Surrogate-model predictions

surrogate r2SCAN+rVV10 predicts that the YGa2(11-20)/Dy(0001) interface has a work of interfacial separation of 2.41 J m-2.
surrogate r2SCAN+rVV10 gives the AuSn4(110)/ScAl3(100) interface a work of interfacial separation of 1.94 J m-2.
surrogate r2SCAN+rVV10 predicts that the CaCN2(01-12)/Ag2MoO4(110) interface has a work of interfacial separation of 0.93 J m-2.
surrogate r2SCAN+rVV10 gives the LaTe(100)/ErMg(100) interface a work of interfacial separation of 1.32 J m-2.
surrogate r2SCAN+rVV10 predicts that Cu(111) on Si2N2O(010) (sinoite structure) (remark: this method failed its lab check) has a work of separation (WoS) of 1.77 J m-2.
surrogate r2SCAN+rVV10 gives Pm-3n Mo3Ge(111) on P-3m1 HfTe2(0001) a work of interfacial separation of 1.53 J m-2.
surrogate r2SCAN+rVV10 predicts that the hexagonal BN(0001)/ThNiSn(110) interface has a work of interfacial separation of 0.4 J m-2.
surrogate r2SCAN+rVV10 predicts that the CuAu(101)/MgAs4(100) interface (remark: this method failed a lab check: work of separation) has a work of interfacial separation of 1.18 J m-2.
surrogate r2SCAN+rVV10 predicts that the K2MgH4(001)/NaInS2(10-14) interface has a work of interfacial separation of 0.53 J m-2.
surrogate r2SCAN+rVV10 predicts that PbWO4(001) (scheelite structure) with a Sr(001) overlayer (remark: this method failed a lab check: a work of adhesion's change between two substrates) has a work of separation (WoS) of 1.09 J m-2.
surrogate r2SCAN+rVV10 gives the CrSb(10-10)/SrGa2Te4(110) interface (remark: this method failed a lab check: work of separation) a work of interfacial separation of 0.74 J m-2.
surrogate r2SCAN+rVV10 gives the Cs(100)/InGaSb2(112) [zincblende (110)] interface (remark: this method failed a lab check: work of separation) a work of interfacial separation of 0.88 J m-2.
surrogate r2SCAN+rVV10 gives the RhTe(10-10)/BaZrO3(100) interface (remark: this method failed a lab check: work of separation) a work of interfacial separation of 0.44 J m-2.
surrogate r2SCAN+rVV10 gives the Ir3Si(001)/YbIn(110) interface a work of interfacial separation of 3.69 J m-2.
surrogate r2SCAN+rVV10 predicts that the tetragonal BaTiO3(110)/IrP3(110) interface has a work of interfacial separation of 1.18 J m-2.
surrogate r2SCAN+rVV10 predicts that the ZnCN2(100)/rhombohedral Ga2O3(10-11) interface has a work of interfacial separation of 1.04 J m-2.